Ce (001) coating on TaN-ended TaN (11−21) (ε-TaN type) by ML-r2SCAN+rVV10 (remark: this method failed a lab check) → work of separation 3.1 J/m²
Ni (111) coating on rock salt-structured NbC (001) by ML-r2SCAN+rVV10 (remark: this method failed a lab check) → work of separation 3.3 J/m²
CuPd (110) coating on antifluorite-structured Na2O (110) by ML-r2SCAN+rVV10 (remark: this method failed a lab check) → work of separation 1.2 J/m²
Pt3Sn (111) coating on ZrO2 (110) (polar orthorhombic hafnia type) by ML-r2SCAN+rVV10 (remark: this method failed a lab check) → work of separation 1.5 J/m²
Sr(111) on TaC(110) (rock salt structure) by ML-r2SCAN+rVV10 (remark: this method failed a lab check) → work of separation 2.8 J/m²
AgMg(110) on LiF(001) (rock salt structure) by ML-r2SCAN+rVV10 (remark: this method failed a lab check) → work of separation 0.3 J/m²
V (110) coating on matlockite-structured LaOCl (001) by ML-r2SCAN+rVV10 (remark: this method failed a lab check) → work of separation 0.9 J/m²
Nb (110) coating on rock salt-structured TiN (001) by ML-r2SCAN+rVV10 (remark: this method failed a lab check) → work of separation 2.8 J/m²
In (101) coating on Pd-ended delafossite-structured PdCoO2 (0001) by ML-r2SCAN+rVV10 (remark: this method failed a lab check) → work of separation 3.7 J/m²
W(110) on TiC(001) (rock salt structure) by ML-r2SCAN+rVV10 (remark: this method failed a lab check) → work of separation 4.1 J/m²
Rh(001) on BaO-ended BaTiO3(001) (cubic perovskite structure) by ML-r2SCAN+rVV10 (remark: this method failed a lab check) → work of separation 1.0 J/m²
NiAl(110) on CoSi2(110) (fluorite structure) by ML-r2SCAN+rVV10 (remark: this method failed a lab check) → work of separation 3.3 J/m²
Mg (0001) coating on rock salt-structured NaF (001) by ML-r2SCAN+rVV10 (remark: this method failed a lab check) → work of separation 0.2 J/m²
CuAu (101) coating on rock salt-structured ScN (001) by ML-r2SCAN+rVV10 (remark: this method failed a lab check) → work of separation 1.4 J/m²
Ir (001) coating on rhombohedral oxyfluoride-structured YOF (0001) by ML-r2SCAN+rVV10 (remark: this method failed a lab check) → work of separation 0.6 J/m²
Au (001) coating on B-type pentoxide-structured Nb2O5 (110) by ML-r2SCAN+rVV10 (remark: this method failed a lab check) → work of separation 0.7 J/m²
Re (0001) coating on sinoite-structured Si2N2O (110) by ML-r2SCAN+rVV10 (remark: this method failed a lab check) → work of separation 2.2 J/m²
Tl (0001) coating on MnP-structured PtSi (011) by ML-r2SCAN+rVV10 (remark: this method failed a lab check) → work of separation 1.4 J/m²
TiN(001) on LiTaO3(11−20) (lithium niobate structure) by ML-r2SCAN+rVV10 (remark: this method failed a lab check) → work of separation 1.7 J/m²
Co (0001) coating on Sc-ended aluminium diboride-structured ScB2 (11−21) by ML-r2SCAN+rVV10 (remark: this method failed a lab check) → work of separation 2.8 J/m²
Co (0001) coating on CrB-structured TaB (111) by ML-r2SCAN+rVV10 (remark: this method failed a lab check) → work of separation 4.7 J/m²
Sb (0001) coating on rock salt-structured BaO (110) by ML-r2SCAN+rVV10 (remark: this method failed a lab check) → work of separation 0.8 J/m²
CuAu (101) coating on antifluorite-structured Li2O (110) by ML-r2SCAN+rVV10 (remark: this method failed a lab check) → work of separation 1.0 J/m²
Zn (0001) coating on CuAl2-structured Ni2B (112) by ML-r2SCAN+rVV10 (remark: this method failed a lab check) → work of separation 2.8 J/m²